Estimated by a model fitted to DFT

crystal; functional; interface separation energy [J m-2]
Cmcm BaPd(111) covered by Fm3̄m Ni(111); ML-estimated r2SCAN+rVV10; 2.32